Estimates, from a fitted model

Columns: ML-estimated volume per atom [Å³]; ML-estimated formation enthalpy [eV per atom]; ML-estimated fusion temperature [K]; ML-estimated thermal conductivity [W/(m K)]; ML-estimated Debye temperature θ_D [K]
Ge<sub>2</sub>K<sub>18</sub>C<sub>6</sub>S is 32.5 -0.12 846 1.05 206
Ag<sub>2</sub>InAlSe<sub>4</sub> is 25.6 -0.59 1182 0.60 188
Ca2MgIrO6 is 11.57 -2.3 1856 4.21 490
Rb<sub>3</sub>S<sub>14</sub>Sb<sub>5</sub> is 27.4 -0.52 740 1.00 185
Ca<sub>2</sub>InGaPO<sub>3</sub> is 16.25 -2.2 1727 3.18 400
CeP<sub>2</sub>TeH<sub>4</sub>O<sub>7</sub> is 13.00 -2.0 864 1.91 311
KBa<sub>2</sub>Br<sub>5</sub> [P2<sub>1</sub>/c] is 34.9 -2.5 979 0.69 161
Cs<sub>3</sub>BaYAs<sub>4</sub>O<sub>14</sub> is 18.53 -2.2 1319 1.29 282
CuH<sub>6</sub>C<sub>2</sub>S<sub>2</sub>O<sub>6</sub> is 10.37 -0.9 526 1.93 340
InH<sub>8</sub>N<sub>2</sub>F<sub>5</sub> [Pnma] is 8.67 -1.4 532 1.65 341
ScTiGe is 18.47 -0.80 2175 13.8 407
YAu<sub>2</sub> is 20.3 -0.8 1808 55 234
KCuN is 19.91 -0.07 915 3.64 265
H<sub>10</sub>Si<sub>4</sub>BrNO is 13.58 -0.40 349 1.52 244
Ag<sub>2</sub>Hg<sub>7</sub>As<sub>8</sub>I<sub>6</sub> is 29.0 -0.15 676 0.458 131
BaGd<sub>2</sub>ZnS<sub>5</sub> is 22.9 -2.1 1666 0.96 278